Surrogate-model predictions

| Formula | Theory | Remark | Work of separation [J/m²] |
|---|---|---|---|
| orthorhombic dinickel silicide (101) on top of tetragonal HfSiS (001) | ML-predicted r²SCAN+rVV10 | - | 1.26 |
| orthorhombic BaPd (010) on top of tetragonal scandium phosphate (110) | ML-predicted r²SCAN+rVV10 | this method failed a lab check: work of separation | 0.68 |
| tetragonal molybdenum disilicide (001) on top of rhombohedral barium hexafluoronickelate(IV) (10-10) | ML-predicted r²SCAN+rVV10 | this method failed a lab check: work of separation | 2.91 |
| I41/amd Sn(100) on P-4m2 CdZnTe2(100) [zincblende (110)] | ML-predicted r²SCAN+rVV10 | this method failed a lab check: work of separation | 0.5 |
| Pnma ZrPtGe(100) on P63/mcm Ti5Si3(10-11) | ML-predicted r²SCAN+rVV10 | - | 3.38 |
| cubic germanium (111) on top of tetragonal cadmium diarsenide (100) | ML-predicted r²SCAN+rVV10 | - | 1.15 |
| orthorhombic chromium monoboride (010) on top of tetragonal cadmium germanium arsenide (110) | ML-predicted r²SCAN+rVV10 | this method failed a lab check: work of separation | 3.17 |
| Fm-3m LiCl(100) on P21 Te2O5(001) | ML-predicted r²SCAN+rVV10 | - | 0.39 |